Estimates, from a fitted model

compound | ML-estimated band gap E_g [eV]
ScAsSe4 is 1.28
LiBiPbS3 is 0.93
Ce2MnO4 is 2.42
In0.4Ga0.4As0.6P0.6 is 0.99
LiBi3PbSe6 is 0.35
Cu2.06Ag0.01Zn1.06Ge0.86Si0.1Se4 is 1.43
Zn3P2H4O10 is 5.75
Ag2Hg3Ge2S8 is 2.03
Au6Ta0.81V3.19S22 is 1.08
Na2Sn(TeN3)2 is 2.29
La0.75Dy0.25VO3 is 1.11
Sr2.9Ca0.1TiRuO7 is 0.98
SnH5CBr0.6N2Cl2.4 is 3.20
Be2TeSe (P63mc) is 3.22
Co0.86Ni0.14TiO3 is 2.23
Ge0.03Hg0.97S is 1.48
Mn3Si1.5Ge0.5Te6 is 1.09
Gd4GaBiS9 is 2.14
BaCuH8Br4O4 is 2.75
RbEr0.99Ce0.01ZnTe3 (Cmcm) is 1.75
Ba2NdTaO6 is 4.36
HgIr2S4 (Fd-3m) is 1.18
Fe0.03Cu0.97O is 1.49
K2In3RbSe6 is 2.46